Surrogate-model predictions for real and hypothetical materials (not simulated directly):

| compound | space group | system | theory | remark | result |
|---|---|---|---|---|---|
| α-W(100)/KCl(100) junction | - | - | ML-r2SCAN+rVV10 | this method failed a lab check | work of separation per unit area 0.53 J m-2 |
| P213 CoSi(111) on P-3m1 Sb2Te(0001) | - | - | ML-r2SCAN+rVV10 | this method failed a lab check | work of separation per unit area 1.76 J m-2 |
| Rb2HgCdF6 | Fm-3m | - | ML-r2SCAN, quasi-harmonic to first order | - | r2SCAN-calculated average linear thermal expansivity at room temperature 12.5 ×10⁻⁶ K⁻¹ |
| orthorhombic CsAs2Se3 | Pnma | - | ML-DFT (r2SCAN) | - | electronic dielectric constant 6.84 |
| orthorhombic TaZnCuTe4 | I222 | (001) surface plane | ML-r2SCAN+rVV10 | - | VBM depth below vacuum 5.24 eV |
| LaGa2(0001)/SrHfO3(010) | - | - | ML-r2SCAN+rVV10 with HSE06 band edges | this method failed a lab check | n-type Schottky barrier 1.11 eV |
| Mo with Ti in solid solution (450 K) | - | - | ML-DFT (r2SCAN) | - | Gibbs free energy of grain boundary segregation -0.13 eV |
| ZrN(100)/AgCoO2(10-10) junction | - | - | ML-r2SCAN+rVV10 | this method failed a lab check | work of separation per unit area 2.22 J m-2 |
| double-layer Mn2P2S5 | - | - | ML-r2SCAN+rVV10 | this method failed a lab check | separation energy per unit area 0.268 J m-2 |
| CsGe2(AsO4)3 | R-3c | - | ML-DFT (r2SCAN) | without LO-TO splitting | highest-frequency Γ mode without LO–TO splitting 1011 1/cm |
| KAuSe | Cmcm | C on Se's site | ML-hybrid DFT (HSE06) | further charges may be stable | charge-state transition level (1−/0) referenced to the VBM 2.05 eV |
| tetragonal In5Ru8Ta3 | P4/mmm | - | ML-DFT (r2SCAN) | - | shear modulus G 105 GPa |
| rhombohedral PtLi6KO6 | R-3m | - | ML-DFT (r2SCAN) | - | formation enthalpy -1.69 eV atom⁻¹ |
| orthorhombic Fe11MnZr3Ge7 | Cmmm | Fe–Mn antisite pair, charge: 0 | ML-DFT (r2SCAN) | - | energy required to interchange two atoms on nearby lattice sites 0.09 eV |
| K2MgO2 | C2/m | - | ML-hybrid DFT (HSE06) | - | estimated band gap E_g 3.79 eV |
| rhombohedral FrPbGe2Cl6 | R-3 | - | ML-DFT (r2SCAN) | - | K_0 11.1 GPa |
| tetragonal CsCuSi2P4 | I-42m | (001) surface plane | ML-r2SCAN+rVV10 | - | surface energy 0.44 J m-2 |
| monoclinic PtCa8Ge15O40 | C2 | - | ML-DFT (r2SCAN) | - | estimated band gap E_g 2.61 eV |
| Sr2AgO2(O2) | P-1 | (001) surface | ML-r2SCAN+U+rVV10 | - | surface energy 0.66 J m-2 |
| Pd2SiS4 | C2/c | Si migration by the vacancy mechanism, charge: 2, path: the easiest | ML-r2SCAN+rVV10 on a learned potential's paths | - | migration barrier 1.44 eV |
| Ge/GaAs0.75Sb0.25 on InP(001) | - | - | ML-HSE06 + SOC | this method failed a lab check | valence band discontinuity ΔE_v (positive if higher in Ge) 0.37 eV |
| IrSi on top of Al2O3, with 4.5 O/nm² at the interface | - | - | ML-DFT (r2SCAN) | a learned potential made the glass | unrelaxed work of separation 2.79 J m-2 |
| orthorhombic Sc6Hg3P7Se2 | Imm2 | - | ML-r2SCAN+rVV10 | - | K_0 80 GPa |
| amorphous SiO2/HfO2 with an oxide layer of 75% Ac and 25% Yb | - | - | ML-DFT (r2SCAN) | a learned potential made the glass; this method failed a lab check; the HfO2 is largely crystalline | ΔV_T -0.541 V |